# A fitted model's guesses for real and hypothetical materials

| compound | space group | functional | interband ε2 (0.75 eV) |
|---|---|---|---|
| MgSrAu$_3$ | Cmcm | ML-r2SCAN | 41 |
| Zr$_2$Ta$_2$ScC$_5$ | R3m | ML-r2SCAN | 16 |
| Pd$_3$Ag$_2$Zn$_2$ | Cmmm | ML-r2SCAN | 25 |
| Ni$_2$ZnGa | P4/mmm | ML-r2SCAN | 11 |
| AlZn$_{10}$InCu$_4$Pt$_4$ | Pmmn | ML-r2SCAN | 61 |
| La2AsTe | R-3m | ML-r2SCAN+rVV10 | 2.9 |
| Ta$_4$Au$_2$C | Fd$\bar{3}$m | ML-r2SCAN | 48 |
| AgCu$_7$F$_{12}$ | R$\bar{3}$ | ML-r2SCAN+U+rVV10 | 1.5 |